# Approximate values from a learned model (not simulated directly)

an ML model of a learned potential run on glassy Si16.8Al11.4La9.9O54.4N7.4 finished: specific mass = 3.78 g/cc
ML-DFT (r2SCAN) run on KMgIrH6 (P312) (remark: without LO-TO splitting) finished: highest-frequency Γ mode without LO–TO splitting = 2021 cm-1